Machine-learning estimates, not calculations

| Compound | Symmetry | Case | Functional | Result |
|---|---|---|---|---|
| ordered Hf$_{0.5}$Zr$_{0.5}$O$_{2}$ | Pc, no. 7 | substitutional Ca on the Zr site complexed with a Hf interstitial, ordered alloy structure | ML-predicted HSE06 | binding energy (positive if they attract) (between neutral defects) 7.84 eV |
| CuAu-I ordered InGaAs2 | P-4m2 | Zn on In's site next to interstitial vanadium (V, which isn't a vacancy), an ordered alloy | estimated HSE06 | binding energy (positive if they attract) (Zn_In(-1) + vanadium_i(+2) → Zn_In–vanadium_i(+1)) 0.86 eV |
| 2H-MoS$_{2}$ | P6$_{3}$/mmc, no. 194 | substitutional P on the S site complexed with substitutional Sr on the Mo site | ML-estimated HSE06 | binding energy (positive if they attract) (between neutral defects) 1.14 eV |
| zinc-blende CdTe | F-43m | Nb on Cd's site next to W on Cd's site | ML-estimated HSE06 | binding energy (positive if they attract) (Nb_Cd(+1) + W_Cd(+1) → Nb_Cd–W_Cd(+2)) -0.15 eV |
| zinc-blende SiGe | F-43m | C on Si's site next to Ta on Ge's site, an ordered alloy | ML-predicted HSE06 | binding energy (positive if they attract) (C_Si(0) + Ta_Ge(+1) → C_Si–Ta_Ge(+1)) 0.2 eV |
| sinoite (Si$_{2}$N$_{2}$O) | - | substitutional Be on the Si site complexed with the Si vacancy | estimated HSE06 | binding energy (positive if they attract) (Be_Si(-1) + v_Si(0) → Be_Si–v_Si(-1)) 1.59 eV |
| wurtzite GaN | - | substitutional F on the N site complexed with substitutional Ni on the Ga site | estimated HSE06 | binding energy (positive if they attract) (Fermi level at the valence band's top) 0.56 eV |
| hexagonal La$_{2}$O$_{3}$ | - | substitutional Re on the La site complexed with an O interstitial | ML-estimated HSE06 | binding energy (positive if they attract) (between neutral defects) 3.57 eV |
| baddeleyite-type HfO$_{2}$ | - | substitutional Cu on the Hf site complexed with substitutional Si on the Hf site | ML-HSE06 | binding energy (positive if they attract) (Cu_Hf(-2) + Si_Hf(0) → Cu_Hf–Si_Hf(-2)) 0.99 eV |
| wurtzite ZnO | P63mc | Fe on Zn's site next to Ni on Zn's site | estimated HSE06 | binding energy (positive if they attract) (between neutral defects) 0.06 eV |
| quartz-type GeO$_{2}$ | - | substitutional Si on the Ge site complexed with substitutional Ti on the Ge site | ML-predicted HSE06 | binding energy (positive if they attract) (Fermi level at mid-gap) 0.01 eV |
| cubic ZnSe | - | substitutional La on the Zn site complexed with a Cr interstitial | ML-estimated HSE06 | binding energy (positive if they attract) (La_Zn(+1) + Cr_i(+1) → La_Zn–Cr_i(+2)) -0.21 eV |
| cubic diamond (C) | - | Al substitutional complexed with an In substitutional | ML-HSE06 | binding energy (positive if they attract) (Al_C(-1) + In_C(-1) → Al_C–In_C(-2)) -2.47 eV |
| MgO | Fm-3m | Al on Mg's site next to O on Mg's site | ML-predicted HSE06 | binding energy (positive if they attract) (between neutral defects) 2.98 eV |
| monoclinic ZrO$_{2}$ | - | substitutional I on the O site complexed with substitutional Mg on the Zr site | surrogate HSE06 | binding energy (positive if they attract) (Fermi level at the conduction band's bottom) 0.83 eV |
| zincblende InP | - | substitutional Ge on the In site complexed with substitutional O on the P site | estimated HSE06 | binding energy (positive if they attract) (Ge_In(+1) + O_P(0) → Ge_In–O_P(+1)) 0.32 eV |
| cubic Y2O3 | Ia-3 | Fe on Y's site next to La on Y's site | ML-HSE06 | binding energy (positive if they attract) (between neutral defects) 0.21 eV |
| 2H-WSe$_{2}$ | - | substitutional Ga on the W site complexed with a F interstitial | ML-HSE06 | binding energy (positive if they attract) (Ga_W(-2) + F_i(-1) → Ga_W–F_i(-3)) -0.66 eV |
| w-AlN | - | substitutional Ga on the Al site complexed with substitutional Si on the N site | estimated HSE06 | binding energy (positive if they attract) (Fermi level at the conduction band's bottom) 0.38 eV |
| Ge-I | - | single vacancy complexed with a Mn interstitial | ML-HSE06 | binding energy (positive if they attract) (between neutral defects) 2.86 eV |
| h-BN | - | substitutional Mg on the B site complexed with a Li interstitial | ML-HSE06 | binding energy (positive if they attract) (between neutral defects) 5.51 eV |
| rutile SnO$_{2}$ | - | substitutional C on the O site complexed with substitutional Ga on the Sn site | ML-estimated HSE06 | binding energy (positive if they attract) (Fermi level at mid-gap) 3.2 eV |
| 3C-SiC | F-43m | P on Si's site next to Sb on Si's site | surrogate HSE06 | binding energy (positive if they attract) (P_Si(+1) + Sb_Si(+1) → P_Si–Sb_Si(+2)) -0.44 eV |
| rhombohedral LaAlO$_{3}$ | - | substitutional Ca on the La site complexed with substitutional Si on the O site | estimated HSE06 | binding energy (positive if they attract) (between neutral defects) 2.75 eV |
| tetragonal SrTiO3 | I4/mcm | F on O's site next to interstitial vanadium (V, which isn't a vacancy) | surrogate HSE06 | binding energy (positive if they attract) (F_O(+1) + vanadium_i(+3) → F_O–vanadium_i(+4)) -0.11 eV |
| diamond cubic Si | Fd-3m, no. 227 | Cr interstitial complexed with a Li interstitial | estimated HSE06 | binding energy (positive if they attract) (Cr_i(0) + Li_i(+1) → Cr_i–Li_i(+1)) 0.34 eV |
| GaSb-I | - | Ga vacancy complexed with a Co interstitial | ML-HSE06 | binding energy (positive if they attract) (v_Ga(-2) + Co_i(+1) → v_Ga–Co_i(-1)) 0.92 eV |
| rutile TiO2 | P42/mnm | C on O's site next to F on O's site | estimated HSE06 | binding energy (positive if they attract) (Fermi level at mid-gap) -0.19 eV |
| InGaZnO$_{4}$ | P2/m, no. 10 | substitutional Ge on the Zn site complexed with substitutional Sr on the Ga site, ordered alloy structure | ML-HSE06 | binding energy (positive if they attract) (Fermi level at the valence band's top) -0.2 eV |
| cubic Sc$_{2}$O$_{3}$ | Ia-3, no. 206 | substitutional Be on the Sc site complexed with substitutional Y on the Sc site | surrogate HSE06 | binding energy (positive if they attract) (Be_Sc(0) + Y_Sc(0) → Be_Sc–Y_Sc(0)) 0.38 eV |
| zincblende GaAs | - | Ga-on-As antisite complexed with substitutional La on the Ga site | estimated HSE06 | binding energy (positive if they attract) (Ga_As(-1) + La_Ga(0) → Ga_As–La_Ga(-1)) 0.21 eV |
| beta-Ga2O3 | C2/m | interstitial Ga next to interstitial Ga | ML-predicted HSE06 | binding energy (positive if they attract) (Fermi level at the host's own trapped hole's level) -2.08 eV |